These calculated values have been blurred a little, so none is exact

approximate DFT-HSE06 gives a substitutional gallium impurity at the hafnium site adjacent to a substitutional gallium impurity at the hafnium site (Ga_Hf–Ga_Hf) in ordered Hf0.5Zr0.5O2 (Pc, No. 7) (alloy with ordered site occupancy) a binding energy Eb (energy released on pairing) for Fermi level in the middle of the gap of -0.14 eV.
approximate DFT-HSE06 predicts that a substitutional aluminum impurity at the hafnium site adjacent to a substitutional tantalum impurity at the hafnium site (Al_Hf–Ta_Hf) in baddeleyite-type hafnium oxide has a binding energy Eb (energy released on pairing) for (Al_Hf-Ta_Hf)[-1] from Al_Hf[-1] + Ta_Hf[0] of 0.41 eV.
approximate DFT-HSE06 predicts that a substitutional sulfur impurity at the carbon site adjacent to the hydrogen interstitial (S_C–H_i) in 4H-silicon carbide (P6_3mc, No. 186) has a binding energy Eb (energy released on pairing) for (S_C-H_i)[+1] from S_C[+2] + H_i[-1] of 1.2 eV.
approximate DFT-HSE06 predicts that a sulfur substitutional adjacent to a selenium substitutional (S_Si–Se_Si) in silicon-I has a binding energy Eb (energy released on pairing) for (S_Si-Se_Si)[0] from S_Si[0] + Se_Si[0] of 2.45 eV.